The ML-estimated bandgap of Cs2Al2Cl6 (No. 87) (room temperature) is 5.12 eV.
Importantly, the ML-estimated band gap of Cs2Cu0.8Hg0.2H4Se2O2 is 2.27 eV.
As for SmIn0.3B0.7O3, its ML-estimated band gap is 4.35 eV.
As discussed, the ML-estimated band gap E_g of Cd3Ag2I8 is 2.8 electron volts.
Reminder to self: ML-estimated band gap of Cs1.9Rb0.1TiBr6 (No. 225) = 1.97 electron volts.
RbTe2Br5; ML-estimated forbidden gap; 1.50 electron volts
fwiw the ML-estimated band-gap energy of TmPSe is 0.68 eV